Predictions of a model fitted to DFT (not calculations).

* Bi<sub>5</sub>O<sub>7</sub>(NO<sub>3</sub>) (space group P2<sub>1</sub>/c, #14), substitutional zirconium impurity at the bismuth site (Zr<sub>Bi</sub>): ML-HSE06 hybrid DFT (remark: further charges may be stable) transition level above valence band (+1/0) 3.23 eV
* Ta<sub>2</sub>Ni<sub>3</sub>S<sub>8</sub> (space group Pbam, #55), substitutional tungsten impurity at the tantalum site (W<sub>Ta</sub>): ML-r2SCAN with HSE06 band edges (remark: further charges may be stable) transition level above valence band (+1/0) 0.94 eV
* SrHfO<sub>3</sub> (space group I4/mcm, #140), vacant oxygen site (Va<sub>O</sub>): ML-DD-RSH-CAM (remark: further charges may be stable) transition level above valence band (+1/0) 5.27 eV
* Zn<sub>2</sub>AsAt (space group I-42d, #122), substitutional cobalt impurity at the zinc site (Co<sub>Zn</sub>): ML-DD-RSH-CAM (remark: further charges may be stable) transition level above valence band (+1/0) 0.21 eV
* YAl<sub>3</sub>N<sub>4</sub> (space group Cm, #8), substitutional hafnium impurity at the yttrium site (Hf<sub>Y</sub>): ML-HSE06 hybrid DFT (remark: further charges may be stable) transition level above valence band (+1/0) 3.48 eV
* K3NbSe4 (space group Pnma), Tm on K's site: ML-r2SCAN+rVV10 with HSE06 band edges (remark: further charges may be stable; 4f levels left out) transition level above valence band (+1/0) 2.04 eV
* SiAs<sub>2</sub> (space group Pbam, #55), substitutional selenium impurity at the arsenic site (Se<sub>As</sub>): ML-HSE06 hybrid DFT (remark: further charges may be stable) transition level above valence band (+1/0) 1.27 eV
* Hg<sub>4</sub>SeTe<sub>3</sub> (space group Pmn2<sub>1</sub>, #31), vacant tellurium site (Va<sub>Te</sub>): ML-HSE06 hybrid DFT (remark: further charges may be stable) transition level above valence band (+1/0) 0.11 eV
* Y<sub>2</sub>Mo<sub>3</sub>O<sub>12</sub> (space group Pbcn, #60), antisite molybdenum on the yttrium sublattice (Mo<sub>Y</sub>): ML-HSE06 hybrid DFT (remark: further charges may be stable) transition level above valence band (+1/0) 3.28 eV
* Cu<sub>2</sub>CdSnSe<sub>2</sub>S<sub>2</sub> (space group C2, #5), substitutional antimony impurity at the tin site (Sb<sub>Sn</sub>): ML-HSE06 hybrid DFT (remark: further charges may be stable) transition level above valence band (+1/0) 0.66 eV
* CuGaS<sub>2</sub> (space group P-4m2, #115), antisite gallium on the sulfur sublattice (Ga<sub>S</sub>): ML-HSE06 hybrid DFT (remark: further charges may be stable) transition level above valence band (+1/0) 0.80 eV
* SnSe<sub>2</sub> (space group I-42d, #122), substitutional arsenic impurity at the selenium site (As<sub>Se</sub>): ML-HSE06 hybrid DFT (remark: further charges may be stable) transition level above valence band (+1/0) 0.51 eV
* BaHf<sub>2</sub>O<sub>5</sub> (space group C2/m, #12), substitutional niobium impurity at the hafnium site (Nb<sub>Hf</sub>): ML-DD-RSH-CAM (remark: further charges may be stable) transition level above valence band (+1/0) 4.43 eV
* AgIn<sub>2</sub>AsSe<sub>2</sub> (space group I-4m2, #119), hydrogen at an interstitial site (H<sub>i</sub>): ML-HSE06 hybrid DFT (remark: further charges may be stable) transition level above valence band (+1/0) 0.56 eV
* SnGeO<sub>4</sub> (space group Cmmm, #65), substitutional fluorine impurity at the oxygen site (F<sub>O</sub>): ML-r2SCAN with HSE06 band edges (remark: further charges may be stable) transition level above valence band (+1/0) 2.94 eV
* WO<sub>3</sub> (space group P-1, #2), substitutional carbon impurity at the oxygen site (C<sub>O</sub>): ML-r2SCAN with HSE06 band edges (remark: further charges may be stable) transition level above valence band (+1/0) 2.91 eV
* Zn2TeS (space group R3m), interstitial Te: ML-HSE06 hybrid DFT (remark: further charges may be stable) transition level above valence band (+1/0) 0.14 eV
* ZnBi<sub>2</sub>Se<sub>4</sub> (space group Fd-3m, #227), hydrogen at an interstitial site (H<sub>i</sub>): ML-HSE06 hybrid DFT (remark: further charges may be stable) transition level above valence band (+1/0) 1.01 eV
* Ca<sub>2</sub>Gd<sub>4</sub>PoPtO<sub>10</sub> (space group C2/c, #15), antisite platinum on the gadolinium sublattice (Pt<sub>Gd</sub>): ML-HSE06 hybrid DFT (remark: further charges may be stable) transition level above valence band (+1/0) 0.47 eV
* Mg<sub>2</sub>GaSbN<sub>4</sub> (space group Pmn2<sub>1</sub>, #31), substitutional neodymium impurity at the magnesium site (Nd<sub>Mg</sub>): ML-r2SCAN with HSE06 band edges (remark: further charges may be stable; 4f levels left out) transition level above valence band (+1/0) 2.62 eV
* ScOCl (space group Pmmn, #59), substitutional sulfur impurity at the chlorine site (S<sub>Cl</sub>): ML-r2SCAN+rVV10 with HSE06 band edges (remark: further charges may be stable) transition level above valence band (+1/0) 1.90 eV
* SrBe<sub>2</sub>N<sub>2</sub> (space group I4/mcm, #140), native nitrogen interstitial (N<sub>i</sub>): ML-HSE06 hybrid DFT (remark: further charges may be stable) transition level above valence band (+1/0) 0.71 eV
* Cd<sub>2</sub>ZnGeSe<sub>4</sub> (space group Pmn2<sub>1</sub>, #31), substitutional vanadium impurity at the zinc site: ML-r2SCAN with HSE06 band edges (remark: further charges may be stable) transition level above valence band (+1/0) 0.80 eV
* Mg<sub>5</sub>ZnO<sub>6</sub> (space group C2/m, #12), substitutional aluminum impurity at the zinc site (Al<sub>Zn</sub>): ML-HSE06 hybrid DFT (remark: further charges may be stable) transition level above valence band (+1/0) 5.55 eV
* Gd<sub>4</sub>Po<sub>3</sub>S<sub>4</sub> (space group C2/m, #12), antisite gadolinium on the polonium sublattice (Gd<sub>Po</sub>): ML-HSE06 hybrid DFT (remark: further charges may be stable) transition level above valence band (+1/0) 1.57 eV
* Ca<sub>11</sub>Al<sub>14</sub>O<sub>32</sub> (space group C2, #5), substitutional magnesium impurity at the aluminum site (Mg<sub>Al</sub>): ML-r2SCAN with HSE06 band edges (remark: further charges may be stable) transition level above valence band (+1/0) 0.44 eV
* GaP (space group P63mc), Al on P's site: ML-r2SCAN with HSE06 band edges (remark: further charges may be stable) transition level above valence band (+1/0) 0.41 eV
* LiPrO<sub>2</sub> (space group P2<sub>1</sub>/c, #14), substitutional zinc impurity at the lithium site (Zn<sub>Li</sub>): ML-r2SCAN with HSE06 band edges (remark: further charges may be stable; 4f levels left out) transition level above valence band (+1/0) 4.25 eV
* Sn3TeSe2 (space group P21/c), Se vacancy: ML-DD-RSH-CAM (remark: further charges may be stable) transition level above valence band (+1/0) 0.32 eV
* CoS<sub>2</sub>Cl<sub>2</sub> (space group P-1, #2), hydrogen at an interstitial site (H<sub>i</sub>): ML-r2SCAN+rVV10 with HSE06 band edges (remark: further charges may be stable) transition level above valence band (+1/0) 0.88 eV
* LiMg<sub>2</sub>RuH<sub>7</sub> (space group P6<sub>3</sub>/mmc, #194), substitutional nickel impurity at the magnesium site (Ni<sub>Mg</sub>): ML-r2SCAN with HSE06 band edges (remark: further charges may be stable) transition level above valence band (+1/0) 1.50 eV
* CdInPS (space group R3m, #160), substitutional manganese impurity at the indium site (Mn<sub>In</sub>): ML-r2SCAN+rVV10 with HSE06 band edges (remark: further charges may be stable) transition level above valence band (+1/0) 0.23 eV